Estimated by a model fitted to DFT

Crystal, Method, Remark, Result
Fe4N(100)/YMg(100) interface, surrogate r²SCAN+rVV10, -, separation work 2.83 J m⁻²
P63/mcm Ti5Si3(10-10) on Fd-3m Ca2Ta2O7(110), surrogate r²SCAN+rVV10, this method failed a lab check: work of separation, separation work 1.75 J m⁻²
Cu(111)/Ca2AsI(10-14) interface, surrogate r²SCAN+rVV10, this method failed a lab check: work of separation, separation work 1.18 J m⁻²
Pd(111) in contact with FeSi-type CoSi(110), surrogate r²SCAN+rVV10, "this method has passed no lab check, and failed one on pairs that react", ideal work of separation (W_sep) 3.9 J m⁻²